Estimates from a network trained on simulations for possibly hypothetical materials (not first-principles results):

Within ML-r²SCAN, Ag$_{8}$Zn$_{4}$MnSc$_{3}$F$_{28}$ (Pm, No. 6) is found to have a shear elastic modulus of 19.8 GPa.

Within ML-r²SCAN, Tb$_{2}$Fe$_{12}$Ge$_{7}$ (Pm, No. 6) is found to have a shear elastic modulus of 54 GPa.

Within ML-r²SCAN, Ti9C6Sb2 (P-31m) is found to have a shear elastic modulus of 92 GPa.

Within ML-r²SCAN, NaMg$_{4}$Al (Pm, No. 6) is found to have a shear elastic modulus of 17.7 GPa.